Q: What does ML-RPBE give for a (1 0 1)-oriented Au7 Sr4 surface (space group P2/m, no. 10)?
A: The E_ads(H) from RPBE is 0.03 eV.

Q: What does an ML model of the study of adsorption in HSE06 (starting from r²SCAN's structures) give for a (0 1 0)-oriented Mn1 Ru6 V5 surface (space group Cmmm, no. 65)?
A: The energy of hydrogen adsorption with the Heyd–Scuseria–Ernzerhof (HSE06) functional is -0.96 eV.

Task: estimate the ML model of the study of adsorption in HSE06 (starting from r²SCAN's structures) result for the (110) surface of Hf (space group Im-3m).
Answer: energy of oxygen adsorption with the Heyd–Scuseria–Ernzerhof (HSE06) functional -3.21 eV

Task: estimate the ML-RPBE result for a (2 0 -1)-oriented As2 Ba6 Pd1 surface (space group C2/m, no. 12).
Answer: E_ads of OH (RPBE) -1.92 eV

Task: estimate the ML-RPBE result for a (02-21)-oriented Fe12 Nd1 W6 surface (space group R-3m, no. 166).
Answer: E_ads(H) from RPBE -0.77 eV

Q: What does ML-RPBE give for a (1 1 -2)-oriented Co7 Cu3 surface (space group C2/m, no. 12)?
A: The E_ads of CO (RPBE) is -1.37 eV.

Task: estimate the ML model of the study of adsorption in HSE06 (starting from r²SCAN+rVV10's structures) result for a (2 2 1)-oriented C1 Ge1 La3 surface (space group Pm-3m, no. 221).
Answer: energy of oxygen adsorption with the Heyd–Scuseria–Ernzerhof (HSE06) functional -2.76 eV

Task: estimate the ML model of the study of adsorption in HSE06 (starting from r²SCAN's structures) result for a (0001)-oriented Co2 Si1 surface (space group P-3m1, no. 164).
Answer: energy of hydrogen adsorption with the Heyd–Scuseria–Ernzerhof (HSE06) functional -0.37 eV

Task: estimate the ML-RPBE result for a (1 1 -1)-oriented Ni3 S4 Sn1 surface (space group C2, no. 5).
Answer: E_ads(N) from RPBE 1.73 eV

Q: What does an ML model of the study of adsorption in HSE06 (starting from r²SCAN's structures) give for the (11-22) surface of Mg4SiC3 (space group P63/mmc)?
A: The energy of hydrogen adsorption with the Heyd–Scuseria–Ernzerhof (HSE06) functional is -0.97 eV.

Q: What does ML-r2SCAN give for the (112) surface of HfPd5Si (space group P4/mmm)?
A: The E_ads(H) from r2SCAN is -0.70 eV.

Q: What does an ML model of the study of adsorption in HSE06 (starting from r²SCAN's structures) give for a (0 2 3)-oriented Ag3 Mg2 Y3 surface (space group Cmcm, no. 63)?
A: The E_ads of CH3 (HSE06) is -0.11 eV.

Task: estimate the ML-r2SCAN result for a (10-11)-oriented Cr1 N1 surface (space group P63/mmc, no. 194).
Answer: E_ads(F) from r2SCAN -1.78 eV

Q: What does ML-RPBE give for a (1 0 0)-oriented B3 C3 Sr1 surface (space group Pm-3n, no. 223)?
A: The E_ads(C) from RPBE is 3.09 eV.

Q: What does ML-r2SCAN give for the (0001) surface of Bi4IrSe3 (space group P-3m1)?
A: The E_ads(N) from r2SCAN is 2.08 eV.

Task: estimate the ML model of the study of adsorption in HSE06+D4 (starting from r²SCAN's structures) result for a (1 0 1)-oriented Eu1 Hf2 N5 Sc1 Y1 surface (space group Immm, no. 71).
Answer: HSE06-D4 Ead of F -2.81 eV

Q: What does an ML model of the study of adsorption in HSE06 (starting from r²SCAN's structures) give for a (2 1 0)-oriented Nb6 Pb1 Pt1 surface (space group F4132, no. 210)?
A: The E_ads of OH (HSE06) is -1.91 eV.

Task: estimate the ML model of the study of adsorption in HSE06+D4 (starting from r²SCAN's structures) result for a (0 0 1)-oriented Gd2 Nb1 O5 surface (space group P4mm, no. 99).
Answer: adsorption energy E_ads of OH calculated using HSE06 with the D4 dispersion correction -1.55 eV

Task: estimate the ML model of the study of adsorption in HSE06 (starting from r²SCAN's structures) result for a (10-11)-oriented Ba2 Ga1 In3 P4 surface (space group P3m1, no. 156).
Answer: energy of fluorine adsorption with the Heyd–Scuseria–Ernzerhof (HSE06) functional -1.53 eV

Task: estimate the ML-RPBE result for a (10-10)-oriented Hg7 Sn1 surface (space group P-6m2, no. 187).
Answer: E_ads of OH (RPBE) 0.61 eV

Task: estimate the ML-RPBE result for a (1 1 0)-oriented Ag3 B1 Li2 surface (space group P4332, no. 212).
Answer: E_ads(S) from RPBE -1.88 eV

Task: estimate the ML model of the study of adsorption in HSE06+D4 (starting from r²SCAN's structures) result for a (0 0 1)-oriented C1 Fe1 La1 N1 surface (space group P4/nmm, no. 129).
Answer: HSE06-D4 Ead of H -0.19 eV

Q: What does ML-RPBE give for a (1 1 0)-oriented Co1 Ni1 Zn2 surface (space group Fm-3m, no. 225)?
A: The E_ads(H) from RPBE is -0.48 eV.

Q: What does an ML model of the study of adsorption in HSE06+D4 (starting from r²SCAN's structures) give for a (1 0 3)-oriented B1 Fe1 La1 surface (space group I4/mmm, no. 139)?
A: The adsorption energy E_ads of CO calculated using HSE06 with the D4 dispersion correction is -2.73 eV.